crystal; method; remark; WF_eff [eV]
Zr3Cd on amorphous ZrO2; ML-r²SCAN; "a learned potential made the glass; this method failed a lab check"; 3.69
La₃Al–amorphous zirconia interface; ML-r²SCAN; "a learned potential made the glass; this method failed a lab check"; 3.57